Estimates only: a machine-learned model predicted what each named method would give, and no value below is a calculation or measurement. Some random noise has been added.

If you need the E_bind for neutral defects (positive = bound) for P on Si's site next to interstitial Li in diamond cubic Si (Fd-3m), ML-hybrid DFT (HSE06) gives 0.1 eV.
We consider a complex of a Mg atom occupying a Si lattice site and a Si monovacancy ($\mathrm{Mg_{Si}}$–$\mathrm{V_{Si}}$) in zinc blende Si$_{0.5}$Ge$_{0.5}$ (F$\bar{4}$3m, alloy in an ordered configuration), for which the ML-hybrid DFT (HSE06) association energy for neutral pair from neutral constituents (energy released on pairing) is about 2.2 eV.
Modelling a cluster of four Si substituted next to a vacancy in diamond-cubic Ge (Fd-3m) after capturing interstitial Nb with ML-hybrid DFT (HSE06), one finds that the trap binding energy (last interstitial only, all species neutral, positive if trapped) is about 3.74 eV.
For a substitutional calcium impurity at the germanium site adjacent to interstitial vanadium in zinc-blende Si₀.₅Ge₀.₅ (an ordered alloy), the ML-hybrid DFT (HSE06) binding energy of the complex for neutral defects (energy released on pairing) is 2.18 eV.
What does ML-hybrid DFT (HSE06) give for the binding energy (neutral pair from neutral constituents, > 0 is attractive) of the complex formed by Ni on a lattice site and Ba on a lattice site (Ni_{Si}–Ba_{Si}) in Si-I? about 1.5 eV.
Turning to Al on Si's site next to Ga on Si's site in diamond cubic Si (Fd-3m), the ML-hybrid DFT (HSE06) E_bind (positive means attraction) for neutral defects amounts to about 0.0 eV.
Note that the ML-hybrid DFT (HSE06) binding energy of the added interstitial for an interstitial Cl atom trapped by the vacancy-dopant cluster Be3V in silicon (remark: all defects neutral) is about 5.6 eV.
